Machine-learning estimates for materials that may not exist:

TiPdP₈ (P-31c, trigonal) | ML-DFT (r2SCAN) | formation energy per atom: -0.34 eV/atom
Hf2Ru3Zn (P63/mmc) | ML-DFT (r2SCAN) | formation energy per atom: -0.40 eV/atom
CaMg₄Ga₂ (Cmmm, orthorhombic) | ML-r2SCAN+D4 | formation energy per atom: -0.24 eV/atom
VIr₃Pt (Cmcm, orthorhombic) | ML-DFT (r2SCAN) | formation energy per atom: -0.39 eV/atom
Co₉In₂Sn (P4/mmm, tetragonal) | ML-DFT (r2SCAN) | formation energy per atom: 0.15 eV/atom
SrAg₄Te (F-43m, cubic) | ML-DFT (r2SCAN) | formation energy per atom: -0.34 eV/atom
YLa₂Au₂ (P4/mbm, tetragonal) | ML-DFT (r2SCAN) | formation energy per atom: -0.70 eV/atom
CdZnTeSe (C2, monoclinic) | ML-r2SCANh | formation energy per atom: -0.71 eV/atom
Ti₅NbIn₃Fe₁₅ (P4/mmm, tetragonal) | ML-DFT (r2SCAN) | formation energy per atom: -0.04 eV/atom
Si₆H₈C₆INO₂ (P-1, triclinic) | ML-r2SCAN+rVV10 | formation energy per atom: -0.57 eV/atom
TiTa₅Mn₆ (P-4m2, tetragonal) | ML-DFT (r2SCAN) | formation energy per atom: -0.10 eV/atom
WRe (P6/mmm) | ML-DFT (r2SCAN) | formation energy per atom: 0.12 eV/atom
Na₅VO₅ (Pbcm, orthorhombic) | ML-DFT (r2SCAN) | formation energy per atom: -2.06 eV/atom
Mg₃ZnSn₂ (Ibam, orthorhombic) | ML-DFT (r2SCAN) | formation energy per atom: -0.10 eV/atom
CoNb₂Se₄S₂ (C2/m, monoclinic) | ML-r2SCAN+rVV10 | formation energy per atom: -0.82 eV/atom
CaLaGaGe (Amm2) | ML-DFT (r2SCAN) | formation energy per atom: -0.77 eV/atom
In₅Se₂ (I4/mmm, tetragonal) | ML-r2SCAN+rVV10 | formation energy per atom: -0.30 eV/atom
NbGe₆ (I222, orthorhombic) | ML-DFT (r2SCAN) | formation energy per atom: 0.07 eV/atom
HfReB₄ (Pbam, orthorhombic) | ML-DFT (r2SCAN) | formation energy per atom: -0.61 eV/atom
Au₂Ni₃ (Fdd2, orthorhombic) | ML-DFT (r2SCAN) | formation energy per atom: 0.13 eV/atom
Ta₂CdSn₂IBrO₇ (Cc, monoclinic) | ML-r2SCAN+rVV10 | formation energy per atom: -2.09 eV/atom
RhGeS3 (C2/m) | ML-r2SCAN+rVV10 | formation energy per atom: -0.44 eV/atom
NaAgZnCl4 (Imma) | ML-DFT (r2SCAN) | formation energy per atom: -1.37 eV/atom
Cs₂AgScSb₂ (Ibam, orthorhombic) | ML-r2SCAN+rVV10 | formation energy per atom: -0.72 eV/atom